Machine-learning estimates, not calculations

When R-3c IrF3(10-14) on P3121 AlAsO4(01-12) is calculated with ML-predicted r²SCAN+rVV10, the work of separation is 1.95 J/m².
We ran ML-predicted r²SCAN+rVV10 on Pd (001)/corundum-structured In2O3 (11−20) (remark: this method failed a lab check: a work of adhesion's change between two substrates) and found that its work of separation is 1.65 J/m².
When R-3m PtCoO2(0001) on Pm-3m Ni3Si(110) is calculated with ML-predicted r²SCAN+rVV10, the work of separation is 5.64 J/m².
We ran ML-predicted r²SCAN+rVV10 on P-3m1 Zr5Te6(11-20) on P-3m1 PtTe2(0001) and found that its work of separation is 0.88 J/m².